Neither calculated nor measured, every value below is a machine-learned model's estimate of what the named method would find. Some random noise has been added.

Applied to the Pb(111)/X1 oxyorthosilicate-type La2SiO5(100) junction incorporating 9.5e14 P atoms per square centimetre (remark: not checked against measurements), ML-r2SCAN gives the relaxed separation work as about 0.58 J/m².
Entry for an overlayer of Ru(0001) on Ti-ended tetragonal perovskite-type PbTiO3(100) with 8.4e14 F atoms per square centimetre at the buried interface (remark: not checked against measurements): ML-r2SCAN relaxed separation work (lower of the values for leaving the impurity on the film or on the substrate) = 0.78 J/m².
The ML-r2SCAN number for the relaxed interfacial work of separation of Ta(110) in contact with HfO2(001) (tetragonal zirconia structure) across an interface containing H at an areal density of 10.5 nm^-2 (remark: not checked against measurements) is 0.98 J/m2.
The ML-r2SCAN number for the work of separation after relaxation of the interface between Tl(0001) and Pd2Si(0001) (Fe2P structure) containing 1.15 ML of F (remark: not checked against measurements) is 0.5 J/m².
For the TiN(001)/Mo-ended Mo2B(001) (CuAl2 structure) interface with N at 3.3 atoms per nm² (remark: this method has passed no lab check, and failed one on pairs that react), ML-r2SCAN+rVV10 gives the interfacial work of separation as about 1.6 J/m².
